# Neural-network predictions for known or invented materials

ML-r2SCAN with HSE06 band edges run on AlVO4 (P-1), interstitial Al (remark: further charges may be stable) finished: (+1/0) level relative to the valence band maximum = 3.5 eV
ML-r2SCAN+rVV10 with HSE06 band edges run on K2Li4SbAs (Pmm2), Li_As, in the growth that favours it most (remark: further charges may be stable) finished: formation energy for E_F in the middle of the band gap = 1.6 eV
ML-HSE06+SOC run on gallium arsenide/In0.1875Al0.4375Ga0.375As0.8125P0.1875 on a (001) GaAs substrate (remark: this method failed a lab check) finished: E_c(In0.1875Al0.4375Ga0.375As0.8125P0.1875) - E_c(GaAs) = 0.3 eV
ML-DFT-r2SCAN run on Rb2YBiBr2F6 (C2/m) finished: electron band mass = 1.4 m0
ML-r2SCAN+rVV10 run on Te0.4As0.32Ge0.28 glass (remark: a learned potential made the glass) finished: formation energy per atom = 0.1 eV per atom
ML-DFT-r2SCAN run on Hf (P6_3/mmc), dilute solid solution of phosphorus finished: dissolution energy from the elemental solute = -0.8 eV
ML-DFT-HSE06 run on Ca5SnTe6 (C2/m) finished: high-frequency dielectric constant ε_∞ = 6.9
ML-DFT-r2SCAN run on Sn (I41/amd), dilute Sb solute finished: dissolution energy from the elemental solute = 0.2 eV
ML-r2SCAN with HSE06 band edges run on PdGa on a silicon(111) substrate, with N segregation (remark: this method failed a lab check) finished: electron barrier height = 0.7 eV
ML-DFT-r2SCAN run on RhWSi (Pnma), (210) face finished: γ_surf = 2.2 J/m²
ML-DD-RSH-CAM run on ScAl3C3 (P6_3/mmc), H_i (remark: further charges may be stable) finished: (+1/0) level relative to the valence band maximum = 0.7 eV
ML-DFT-r2SCAN run on Ti7N8 (Fm-3m) finished: shear modulus μ = 196 GPa
ML-DFT-r2SCAN run on InOBr (P6_3/mmc) finished: K_0 = 29 GPa
an ML model of an optimally tuned hybrid with spin-orbit coupling run on CuZn10GaS12 (P31m) finished: predicted bandgap = 2.2 eV
ML-r2SCAN with HSE06 band edges run on ZnAl2O4 (Fd-3m), H_i, in the growth that favours it most (remark: further charges may be stable) finished: formation energy for E_F in the middle of the band gap = 1.9 eV
ML-RPBE run on Sc12V8C19 (P2/m), (100) face finished: ΔE_OH* (RPBE) = -1.7 eV
an ML model of a dielectric-dependent hybrid+SOC run on LaAlO3/SrZrO3 on SrTiO3(001) (remark: this method failed a lab check) finished: E_c(SrZrO3) - E_c(LaAlO3) = 0.0 eV
ML-DFT-r2SCAN run on Zr2Cu2Al (Cmmm) finished: K_0 = 122 GPa
ML-DFT-r2SCAN run on ScSBr (P2_1) finished: high-frequency dielectric constant ε_∞ (r2SCAN) = 5.2
ML-DFT-HSE06 run on Be4SiO3N2 (I-4m2) finished: high-frequency dielectric constant ε_∞ = 3.5
ML-r2SCAN+rVV10 with HSE06 band edges run on palladium(001)/bismuth oxychloride (001) (matlockite type) stack finished: electron barrier height = 0.1 eV
an ML model of a dielectric-dependent hybrid+SOC run on barium titanate/Sr0.5Pb0.5Hf0.75Ti0.25O3 on a (001) SrSnO3 substrate (remark: this method failed a lab check) finished: E_v(BaTiO3) - E_v(Sr0.5Pb0.5Hf0.75Ti0.25O3) = -0.6 eV
ML-r2SCAN+rVV10 run on Bi4CuRh4SnIr3S3Se8 (R3), temperature: 300 finished: Tr(κ_L)/3 of the isotopically pure material at 300 K (BTE, r2SCAN functional) = 2.2 W/m-K
ML-r2SCAN+rVV10 run on Cm AlGa3N4(010) [wurtzite (11-20)] on Pm-3m Ca3BiN(110) (remark: this method failed a lab check) finished: W_sep = 1.1 J/m²